Output of a DFT surrogate for real and hypothetical materials (not first-principles results).

Hf10ZrTiSi12 in C2/m was studied in ML-r2SCAN meta-GGA, where its plasma frequency equals 3.02 eV.
Within ML-r2SCAN meta-GGA, Nb3Mo2Ru in P4/mmm, No. 123 is found to have a plasma frequency of 5.59 eV.
Ni9CuSi2 in P4/mmm, No. 123 was studied in ML-r2SCAN meta-GGA, where its plasma frequency equals 3.28 eV.
Within ML-r2SCAN meta-GGA, Nb5Sn in Cmmm, No. 65 is found to have a plasma frequency of 3.88 eV.
Within ML-r2SCAN meta-GGA, KAu3In4 in Pnma is found to have a plasma frequency of 4.11 eV.
NiZrTiSe4 in P3, No. 143 was studied in ML-r2SCAN meta-GGA, where its plasma frequency equals 0.42 eV.
Within ML-r2SCAN meta-GGA, Fe2CoPd3 in Cmmm, No. 65 is found to have a plasma frequency of 6.07 eV.
Within ML-r2SCAN meta-GGA, PdFeAl4 in P4/nmm is found to have a plasma frequency of 3.71 eV.
Within ML-r2SCAN meta-GGA, OsPdZn6 in Pmm2, No. 25 is found to have a plasma frequency of 4.41 eV.
Y2Pd4Ga3Sn in P-4m2, No. 115 was studied in ML-r2SCAN meta-GGA, where its plasma frequency equals 4.68 eV.
Cs2Y4Hg5Rh6Au2 in P31m, No. 157 was studied in ML-r2SCAN+rVV10, where its plasma frequency equals 2.80 eV.
Within ML-r2SCAN meta-GGA, PuNiGe2 in Cmcm is found to have a plasma frequency of 2.48 eV.